Surrogate-model predictions for materials that may not exist (not calculations):

Calculations on Co3Pt2 (#166) with ML-r2SCAN meta-GGA yield an electronic DOS g(EF) of 0.8 per eV per atom.
Calculations on I2Pt6PbSc (C2/m) with ML-r2SCAN meta-GGA yield an electronic DOS g(EF) of 0.40 per eV per atom.